| Formula | Symmetry | Functional | Result |
|---|---|---|---|
| Ca3Ir2Zn9 | Immm | ML-r2SCAN, from the Fermi surface | mean plasma frequency 3.9 eV |
| RhGa3Sr2 | Fmmm, #69 | ML-r²SCAN | plasma frequency 3.6 eV |